Learned estimates of DFT results for materials that may not exist (not calculations)

We ran ML-r2SCAN meta-GGA on amorphous Fe–B–P (58 at.% Fe, 15 at.% B and 27 at.% P) (remark: a learned potential made the glass) and found that its ΔE_form is -0.09 eV/atom.